formula  symmetry  method  formation energy E_f calculated with spin–orbit coupling (SOC) [eV/atom]
tetragonal Mg1 O1 S1 Zn1  I4̄, #82  ML-r2SCAN+rVV10  -1.81
tetragonal Pd12 Ta3 Ti1  P4/mmm, #123  ML-r2SCAN  -0.43
rhombohedral Ag8 La2 Mg18 Pd15  R3m, #160  ML-r2SCAN  -0.50
Sc2Zn4In4GaAu  F-43m  ML-r2SCAN  -0.27
orthorhombic Ba1 Bi1 S1 Se2  Aea2, #41  ML-r2SCAN+rVV10  -1.11
monoclinic Pb5 Se6 Sn1  C2/m, #12  ML-r2SCAN+rVV10  -0.54
trigonal Cr2 Ga3 Si3 Sr4 Zr4  P3̄1m, #162  ML-r2SCAN  -0.44
Mn3Pd2Rh3  Cmmm  ML-r2SCAN  -0.33
monoclinic Cu1 Ga5 Pd6  P2/m, #10  ML-r2SCAN  -0.54
monoclinic Ba16 N8 O24 P7 Ta1  Cm, #8  ML-r2SCAN  -2.61
orthorhombic Ag9 Ir11 Pt1 Sc11  Amm2, #38  ML-r2SCAN  -0.64
tetragonal Dy2 N1 Sn2 Y2  I4/mmm, #139  ML-r2SCAN  -1.21
monoclinic Al1 Cs1 Cu1 Se2 Te1  P2₁/m, #11  ML-r2SCAN+rVV10  -0.84
trigonal Co1 Hf5 N3 Sn1  P3, #143  ML-r2SCAN  -1.25
monoclinic Ac1 Rb1 S4 Sn1  P2₁/m, #11  ML-r2SCAN+rVV10  -1.52
hexagonal Be1 Fe3 Ti1 W1  P6₃mc, #186  ML-r2SCAN  -0.07